Crystal	Symmetry	Method	Result
ZrGaAl	P-6m2	ML-DFT-r2SCAN	solar energy absorption of an opaque layer 45.5 %
Ca7SCl12	R-3	ML-r2SCAN+rVV10 shifted to the HSE06 gap	absorption threshold for vertical transitions at α = 1 μm⁻¹ 6.11 eV